| formula | symmetry | system | theory | remark | result |
|---|---|---|---|---|---|
| Y3Ga5SnO14 | P321, no. 150 | neutral gallium vacancy (V_{Ga}), Ga-rich | ML-DFT (r2SCAN) | - | ΔEf 8.71 eV |
| KLaO2(10-14) contacted by aluminum diboride (10-12) | - | - | ML-r²SCAN+rVV10 with HSE06 band edges | this method failed a lab check | φBn 2.19 eV |
| P4/nmm NaMgAs(001) on Fd-3m YIr2(111), fit 3 | - | - | ML-r²SCAN+rVV10 | this method failed a lab check | work of separation per unit area 1.65 J/m² |
| InNi6Si4 | P-6m2 | - | ML-DFT (r2SCAN) | - | ρ(300 K) 23.3 μΩ cm |
| MgBeSe2 | P-4m2, no. 115 | - | ML-r²SCAN+rVV10 | - | average linear thermal expansivity at T = 300 K 6.7 ×10⁻⁶ K⁻¹ |
| NbCr3Rh2S8 | P-4m2, no. 115 | (Cr_Rh + Rh_Cr) defect complex, charge: 0 | ML-r²SCAN+rVV10 | - | E_f (close antisite pair) 0.11 eV |
| gallium germanium telluride (0001) contacted by NbGa3(001) | - | - | ML-r²SCAN+rVV10 with HSE06 band edges | this method failed a lab check | φBn 0.22 eV |
| lithium hydride (100)/cubic lead titanate (110) interface | - | - | ML-r²SCAN+rVV10 | this method failed a lab check | work of separation per unit area 0.83 J/m² |
| Cs2AuF5 | Pmmm, no. 47 | - | ML-r²SCAN+U | - | electron effective mass 5.0 m_e |
| silver subfluoride (10-10)/Ca3Ti2O7(100) interface | - | - | ML-r²SCAN+rVV10 | this method failed a lab check | work of separation per unit area 1.31 J/m² |
| Ti2Sb(103) surface | I4/mmm, no. 139 | - | ML-DFT (r2SCAN) | - | E_vac − EF 4.09 eV |
| crystalline tin carbide in contact with a-ZrO2 | - | - | ML-DFT (r2SCAN) | a learned potential made the glass | unrelaxed Wad 1.50 J/m² |
| FrKUO4 | I4mm, no. 107 | - | ML-DFT (r2SCAN) | - | predicted band gap Eg 2.16 eV |
| CaAl2SiS6 | P1 | at 300 K | ML-DFT (r2SCAN) | - | isotopically pure lattice thermal conductivity 1.47 W m⁻¹ K⁻¹ |
| SrMgIr | Pnma | - | ML-DFT (r2SCAN) | - | bulk modulus B0 63 GPa |
| amorphous In2O3-ZnO-SnO2 (19 mol% ZnO and 8.6 mol% SnO2, balance In2O3) | - | - | ML-DFT (r2SCAN) | a learned potential made the glass | static dielectric constant 15.9 |
| ScCu2Pb | Cmmm, no. 65 | - | ML-DFT (r2SCAN) | - | bulk modulus B0 88 GPa |
| amorphous Se44Bi43Sb13 | - | - | ML-r²SCAN+rVV10 | a learned potential made the glass | modulus of elasticity in tension 25.6 GPa |
| amorphous Ta2O5–Bi2O3–MgO (32 mol% Ta2O5, 28 mol% Bi2O3, 40 mol% MgO) | - | - | ML-r²SCAN+rVV10 | a learned potential made the glass | density 7.64 g/cc |
| In0.0625Ga0.9375As0.625Sb0.375–Ga0.3125Al0.6875As heterointerface on a (110) Ge substrate | - | - | ML-HSE06+SOC | this method failed a lab check | valence-band edge of In0.0625Ga0.9375As0.625Sb0.375 above that of Al0.6875Ga0.3125As 1.01 eV |
| ZnSc2O4 | Fd-3m | Ge on Zn's site | ML-r²SCAN with HSE06 band edges | further charges may be stable | (0/1-) CTL above the VBM 4.86 eV |
| tellurium dioxide (110)/indium phosphide (110) interface | - | - | ML-r²SCAN+rVV10 | this method failed a lab check | work of separation per unit area 0.67 J/m² |
| Cu3TaTe4 | P-43m, no. 215 | - | ML-DFT (r2SCAN) | - | electron effective mass 1.01 m_e |
| amorphous Te47Se46As7 | - | - | ML-r²SCAN with HSE06's shift | a learned potential made the glass; this method failed a lab check | predicted E_Tauc 0.73 eV |